ML-r2SCAN meta-GGA gives the barium zinc aluminum phosphide Ba2Zn3AlP4 (P-4m2, tetragonal) an ω_p,min of 0.87 eV.

ML-r2SCAN meta-GGA predicts that Zr6U3Ti3Ag2Au6 (P4/mmm, tetragonal) has an ω_p,min of 1.37 eV.

ML-r2SCAN meta-GGA gives Ce5Ru3Al2 intermetallic (R3, rhombohedral) an ω_p,min of 0.99 eV.

ML-r2SCAN meta-GGA predicts that the tantalum copper germanide TaCu6Ge6 (P6/mmm, hexagonal) has an ω_p,min of 4.06 eV.

ML-r2SCAN meta-GGA predicts that Y2Ni4AsP3 (P-4m2, tetragonal) has an ω_p,min of 3.03 eV.

ML-r2SCAN meta-GGA predicts that Pr3MgB6Ir8W2 (P21/m, monoclinic) has an ω_p,min of 1.82 eV.

ML-r2SCAN meta-GGA predicts that Gd5MgAl4 (P4/mmm) has an ω_p,min of 1.70 eV.

ML-r2SCAN meta-GGA predicts that Gd2DyAlAu2 (P2/m) has an ω_p,min of 1.95 eV.

ML-r2SCAN meta-GGA gives PrY3Fe2B4W6C4 (I-4m2, tetragonal) an ω_p,min of 1.10 eV.

ML-r2SCAN meta-GGA gives Ag6ZnGa3 (P21/m) an ω_p,min of 6.11 eV.

ML-r2SCAN meta-GGA predicts that ordered Ba0.8Sr0.2Y (P4/mmm, tetragonal) has an ω_p,min of 0.81 eV.

ML-r2SCAN meta-GGA gives CoY7 intermetallic (P-6m2, hexagonal) an ω_p,min of 1.12 eV.

ML-r2SCAN meta-GGA gives BaThB2C9 (Fddd, orthorhombic) an ω_p,min of 1.89 eV.

ML-r2SCAN meta-GGA gives ScTi2Al6 (P6/mmm) an ω_p,min of 2.70 eV.

ML-r2SCAN meta-GGA predicts that YZr3Fe8 intermetallic (R3m, rhombohedral) has an ω_p,min of 3.00 eV.

ML-r2SCAN meta-GGA predicts that the calcium oxide Ca4O (Pmmm, orthorhombic) has an ω_p,min of 2.65 eV.